Estimated by a model fitted to DFT

## film of V(110) on rhombohedral trifluoride-structured AlF3(10−10)
surrogate r²SCAN+rVV10 results
remark: this method failed a lab check: a work of adhesion's change between two substrates
work of separation W_sep: 1.4 J m⁻²

## bcc Nb(110)/rhombohedral Zr3O(10-11) interface
surrogate r²SCAN+rVV10 results
work of separation W_sep: 3.3 J m⁻²